# Approximate values from a learned model for materials that may not exist

GeNa$_{16}$Si$_7$Zn$_8$ in No. 194 / ML-r²SCAN + SOC / spin-splitting strength α in the conduction band 0.000 eV Å